These calculated values have been blurred a little, so none is exact.

Q: What is the approximate r²SCAN (Ansatz, on a learned potential's structure, coarse mesh) GB segregation energy E_seg per defect for a Σ3 (110) twist boundary in molybdenum with interstitial carbon at position 2? A: -1.1 eV.
For the GB segregation energy E_seg per defect of a Σ11(113) copper grain boundary with boron occupying interstice 1 and silicon replacing the host atom at the tight site, approximate r²SCAN (Ansatz, relaxing) yields about -0.17 eV.
Approximate r²SCAN (VASP, on a learned potential's structure, coarse mesh) puts the GB segregation energy E_seg per defect for a Ru (10-13) grain boundary with interstitial C at site 1 and substitutional S at the loose site at -0.99 eV.
Next is the iridium Σ11(113) boundary hosting hydrogen in interstitial void no. 1, where approximate r²SCAN (Ansatz, on a learned potential's structure, mesh ang: 32) puts the GB segregation energy E_seg per defect at -0.64 eV.
According to approximate r²SCAN, the GB segregation energy E_seg per defect for a Σ9(221) Rh grain boundary with B segregated to interstitial site 1, O to site 2 and S to site 3 equals about -1.1 eV.
Using approximate r²SCAN (Ansatz, on a learned potential's structure, grain ang: 15, mesh ang: 48, relaxed ang: 10), we find that the GB segregation energy E_seg per defect for a Σ11(113) grain boundary in Ir with O in hole 1 is about -2.07 eV.
We report the approximate r²SCAN (VASP, on a learned potential's structure, mesh ang: 48) GB segregation energy E_seg per defect for a Σ17(530) GB in Cu with O occupying interstitial position 1 as -1.40 eV.
The approximate r²SCAN data give the GB segregation energy E_seg per defect for a Σ5(210) molybdenum grain boundary with sulfur segregated to interstitial position 2 and the host atom at the spacious site removed as -3.31 eV.
The entry for the O-doped Cu Σ3(112) grain boundary (interstitial site 3, 2-fold supercell) records the approximate r²SCAN (VASP, on a learned potential's structure, cutoff ev: 450, mesh ang: 32) GB segregation energy E_seg per defect as about -1.16 eV.
For a Σ3 twist (110) grain boundary in Cu, second form, with its roomy atom taken out, in a 2-fold cell, approximate r²SCAN gives the GB segregation energy E_seg per defect as -0.33 eV.
Property: GB segregation energy E_seg per defect; system: a Σ19(331) Rh grain boundary with H at interstitial site 2 and Cl at the loose substitutional site; approximate r²SCAN value: about -1.57 eV.
For a Σ9(114) grain boundary in Co, second form, with C in hole 1 and C in hole 3, approximate r²SCAN gives the GB segregation energy E_seg per defect as -0.53 eV.
Approximate r²SCAN | a Σ3(112) grain boundary in Mo with O in hole 3 | GB segregation energy E_seg per defect | about -1.6 eV
Approximate r²SCAN | Mo Σ13(320) GB + S_i (site 1) + C_i (site 2) | GB segregation energy E_seg per defect | -2.36 eV
Approximate r²SCAN | a (10-12) ruthenium grain boundary with one atom removed from the small-volume site per 3-fold cell | GB segregation energy E_seg per defect | about -1.1 eV
